Estimates for ideal, clean interfaces

Formula, Theory, Remark, Result
Sr(111) on Al2O3(0001) (corundum structure), surrogate r²SCAN+rVV10, this method failed a lab check: a work of adhesion's change between two substrates, interfacial cleavage energy 1.54 J m-2
Im-3m Ta(100) on P-3m1 Pr2O2Se(01-11), surrogate r²SCAN+rVV10, this method failed a lab check: work of separation, work of separation (WoS) 1.88 J m-2
WC (10-10) (P-6m2) on In4Te3 (010) (Pnnm), surrogate r²SCAN+rVV10, this method failed a lab check: work of separation, work of separation (WoS) 0.82 J m-2
Nb3Al2C (110) (P4_132) on ThNi2 (10-10) (P6/mmm), surrogate r²SCAN+rVV10, -, work of separation (WoS) 4.71 J m-2
Pm-3m PrCd(100) on P6/mmm YSi2(10-11), surrogate r²SCAN+rVV10, -, work of separation (WoS) 2.14 J m-2
YMg (100) (Pm-3m) on Mo3B2 (100) (P4/mbm), surrogate r²SCAN+rVV10, -, work of separation (WoS) 3.38 J m-2
PrPt2 (100) (Fd-3m) on Bi2TeO5 (100) (Aem2), surrogate r²SCAN+rVV10, this method failed a lab check: work of separation, work of separation (WoS) 2.34 J m-2
Co2Si (001) (Pnma) on Ta5Si3 (110) (I4/mcm), surrogate r²SCAN+rVV10, -, work of separation (WoS) 4.5 J m-2
TaTe4 (100) (P4/mcc) on HfTe3 (001) (P2_1/m), surrogate r²SCAN+rVV10, -, work of separation (WoS) 0.3 J m-2
Ti (0001) (P6_3/mmc) on PbBrF (001) (P4/nmm), surrogate r²SCAN+rVV10, this method failed a lab check: work of separation, work of separation (WoS) 1.36 J m-2
Cr3C2 (100) (Pnma) on SrZrO3 (010) (Pnma), surrogate r²SCAN+rVV10, this method failed a lab check: work of separation, work of separation (WoS) 2.35 J m-2
Fd-3m ZrMo2(111) on P6/mmm ThNi2(10-11), surrogate r²SCAN+rVV10, -, work of separation (WoS) 4.11 J m-2